Estimates from a network trained on simulations for possibly hypothetical materials (not calculations)

BaSiF$_6$(11$\bar{2}$0) [R$\bar{3}$m] with a PbSe(110) [Fm$\bar{3}$m] overlayer by ML-r2SCAN+rVV10 => shortest distance across the interface 2.85 Å
Hf$_3$Ge$_2$(100) [P4/mbm] with a Zr$_2$Ni(110) [I4/mcm] overlayer by ML-r2SCAN+rVV10 => shortest distance across the interface 2.55 Å
InBi(001) [P4/nmm] with a Pt(100) [Fm$\bar{3}$m] overlayer by ML-r2SCAN+rVV10 => shortest distance across the interface 2.62 Å
Lu$_2$O$_3$(110) [Ia$\bar{3}$] with an Ag$_2$F(01$\bar{1}$1) [P$\bar{3}$m1] overlayer by ML-r2SCAN+rVV10 => shortest distance across the interface 2.14 Å
CaPdF$_6$(01$\bar{1}$2) [R$\bar{3}$] with a PaAs(100) [Fm$\bar{3}$m] overlayer by ML-r2SCAN+rVV10 => shortest distance across the interface 1.98 Å
GaP(111)B [F$\bar{4}$3m] with an AlAs(110) [F$\bar{4}$3m] overlayer by ML-r2SCAN+rVV10 => shortest distance across the interface 2.34 Å
I4/mmm Ba2SnO4(001) on P42/nmc ZrO2(101) by ML-r2SCAN+rVV10 => shortest distance across the interface 2.08 Å
Pbcn W2C(010) on P63/mcm Zr5Si3(0001) by ML-r2SCAN+rVV10 => shortest distance across the interface 2.17 Å
InP(110) [F$\bar{4}$3m] with a KO(110) [Cmce] overlayer by ML-r2SCAN+rVV10 => shortest distance across the interface 2.16 Å
ZrSiO$_4$(100) [I4$_1$/amd] with a MoSi$_2$(001) [I4/mmm] overlayer by ML-r2SCAN+rVV10 => shortest distance across the interface 1.73 Å
PdTe(10$\bar{1}$0) [P6$_3$/mmc] with an In$_4$Te$_3$(100) [Pnnm] overlayer by ML-r2SCAN+rVV10 => shortest distance across the interface 2.77 Å
Pr$_2$O$_3$(0001) [P$\bar{3}$m1] with a PdAs$_2$(100) [Pa$\bar{3}$] overlayer by ML-r2SCAN+rVV10 => shortest distance across the interface 1.83 Å
R-3m AgScO2(0001) on Fd-3m Ca2Nb2O7(110) by ML-r2SCAN+rVV10 => shortest distance across the interface 2.01 Å
Pnnm FeP2(101) on I-42d CuInSe2(101) by ML-r2SCAN+rVV10 => shortest distance across the interface 2.26 Å
NbGa$_3$(101) [I4/mmm] with a Si(110) [Fd$\bar{3}$m] overlayer, lattice match 3 by ML-r2SCAN+rVV10 => shortest distance across the interface 2.36 Å
C2/c MgGeO3(010) on R-3m Cs2O(10-14), fit 2 by ML-r2SCAN+rVV10 => shortest distance across the interface 1.88 Å
CaSc$_2$O$_4$(001) [Pnma] with a LiBr(100) [Fm$\bar{3}$m] overlayer by ML-r2SCAN+rVV10 => shortest distance across the interface 1.86 Å
InP(100) [F$\bar{4}$3m] with an In(101) [I4/mmm] overlayer by ML-r2SCAN+rVV10 => shortest distance across the interface 2.62 Å
Ru(10$\bar{1}$1) [P6$_3$/mmc] with a Li(110) [Im$\bar{3}$m] overlayer by ML-r2SCAN+rVV10 => shortest distance across the interface 2.53 Å
YScO$_3$(100) [Pnma] with an AlInP$_2$(001) [P$\bar{4}$m2] [zincblende (100)] overlayer by ML-r2SCAN+rVV10 => shortest distance across the interface 2.12 Å
CaTiSiO$_5$(100) [P2$_1$/c] with an IrSi(101) [Pnma] overlayer by ML-r2SCAN+rVV10 => shortest distance across the interface 1.68 Å
SiC(100) [F$\bar{4}$3m] with a Ta$_3$Al$_2$C(100) [P4$_1$32] overlayer, lattice match 2 by ML-r2SCAN+rVV10 => shortest distance across the interface 1.76 Å
BaTiO$_3$(100) [P4mm] with a Hf$_2$S(0001) [P6$_3$/mmc] overlayer by ML-r2SCAN+rVV10 => shortest distance across the interface 2.11 Å
Ge(110) [Fd$\bar{3}$m] with a ZnS(110) [F$\bar{4}$3m] overlayer, lattice match 2 by ML-r2SCAN+rVV10 => shortest distance across the interface 2.37 Å
Fm-3m ScSe(100) on R3m InGaZnO4(11-20) by ML-r2SCAN+rVV10 => shortest distance across the interface 1.91 Å
TaO$_2$(100) [P4$_2$/mnm] with a Si(111) [Fd$\bar{3}$m] overlayer by ML-r2SCAN+rVV10 => shortest distance across the interface 1.72 Å
SiSe$_2$(110) [Ibam] with a HoTl(110) [Pm$\bar{3}$m] overlayer, lattice match 2 by ML-r2SCAN+rVV10 => shortest distance across the interface 2.75 Å
InP(100) [F$\bar{4}$3m] with a SiC(100) [F$\bar{4}$3m] overlayer by ML-r2SCAN+rVV10 => shortest distance across the interface 1.95 Å
Y$_2$O$_3$(110) [Ia$\bar{3}$] with a Sc$_2$Si$_2$O$_7$(110) [C2/m] overlayer by ML-r2SCAN+rVV10 => shortest distance across the interface 2.00 Å
Bi$_2$TeO$_6$(010) [Cmce] with a NbAu$_2$(11$\bar{2}$0) [P6/mmm] overlayer by ML-r2SCAN+rVV10 => shortest distance across the interface 1.92 Å
Fm-3m Ir(111) on Fm-3m Au(111), fit 2 by ML-r2SCAN+rVV10 => shortest distance across the interface 2.70 Å
C2/c Bi2Ti4O11(201) on R-3m KNdTe2(10-14) by ML-r2SCAN+rVV10 => shortest distance across the interface 2.26 Å